Machine-learning estimates, not calculations

1. PaIr3 (111)/NaNO3 (0001): estimated r2SCAN+rVV10 (remark: this method failed a lab check: work of separation) W_sep 1.67 J/m^2
2. Nb2Se (001)/Ag (110): estimated r2SCAN+rVV10 W_sep 1.21 J/m^2
3. Sc3InN (110)/RbLaSe2 (10-14): estimated r2SCAN+rVV10 (remark: this method failed a lab check: work of separation) W_sep 1 J/m^2
4. Hf2N2S (0001)/ZnO (0001)A: estimated r2SCAN+rVV10 W_sep 2.89 J/m^2
5. Sr3SnO (100)/Zn (0001): estimated r2SCAN+rVV10 W_sep 1.34 J/m^2
6. P21/c Pd7Se2(10-1) on P-6m2 WC(10-10): estimated r2SCAN+rVV10 W_sep 2.73 J/m^2
7. TiAlN2 (001) [rock salt (100)]/NdCd (100): estimated r2SCAN+rVV10 W_sep 1.67 J/m^2
8. SrMg (111)/hexagonal Co (10-10): estimated r2SCAN+rVV10 W_sep 2.66 J/m^2
9. LaPt2 (111)/Cr3C2 (001): estimated r2SCAN+rVV10 W_sep 3.02 J/m^2
10. C2/m Ni3Sn4(20-1) on P63mc InN(10-10): estimated r2SCAN+rVV10 (remark: this method failed a lab check: work of separation) W_sep 1.76 J/m^2
11. AlP (110)/ZnSe (100): estimated r2SCAN+rVV10 W_sep 1.06 J/m^2
12. RuO2 (110)/HfMo2 (110): estimated r2SCAN+rVV10 W_sep 5.06 J/m^2
13. Lu (0001)/BaMg2Sb2 (0001): estimated r2SCAN+rVV10 (remark: this method failed a lab check: work of separation) W_sep 1.56 J/m^2
14. NaCl (001) with a K (110) overlayer: estimated r2SCAN+rVV10 (remark: this method failed a lab check: a work of adhesion's change between two substrates) W_sep 0.23 J/m^2
15. TaB (010)/CaTi2O4 (021): estimated r2SCAN+rVV10 W_sep 3.86 J/m^2
16. Ba2OTe (001)/CaTiO3 (010): estimated r2SCAN+rVV10 W_sep 0.55 J/m^2
17. Ta2C (0001)/Si (100): estimated r2SCAN+rVV10 (remark: this method failed a lab check: work of separation) W_sep 4.03 J/m^2
18. Ti3AlN (110)/PtSn2 (110): estimated r2SCAN+rVV10 W_sep 2.95 J/m^2
19. MoGe2 (100)/CeO2 (111): estimated r2SCAN+rVV10 (remark: this method failed a lab check: work of separation) W_sep 1.16 J/m^2
20. ScSi (010)/monoclinic Al2O3 (100): estimated r2SCAN+rVV10 (remark: this method failed a lab check: work of separation) W_sep 0.7 J/m^2
21. Pm-3m HoMg(100) on P63/mcm Zr5Si3(10-10): estimated r2SCAN+rVV10 W_sep 2.8 J/m^2
22. ThRh3 (110)/AlAs (110): estimated r2SCAN+rVV10 (remark: this method failed a lab check: work of separation) W_sep 3.46 J/m^2
23. Rh2P (110)/TbZn (110): estimated r2SCAN+rVV10 W_sep 3.27 J/m^2
24. Y2Ge2O7 (001)/HfGeO4 (001): estimated r2SCAN+rVV10 W_sep 1.35 J/m^2
25. Im-3m W(110) on I-42d SiO2(101): estimated r2SCAN+rVV10 (remark: this method failed a lab check: work of separation) W_sep 2.53 J/m^2
26. SnSe (100) [Pnma]/LaCuOSe (101): estimated r2SCAN+rVV10 W_sep 0.68 J/m^2
27. KBr (100)/monoclinic BiVO4 (11-1): estimated r2SCAN+rVV10 W_sep 0.45 J/m^2
28. P63/mmc Ti3AlC2(0001) on P-3m1 ZrS2(0001): estimated r2SCAN+rVV10 (remark: this method failed a lab check: work of separation) W_sep 2.65 J/m^2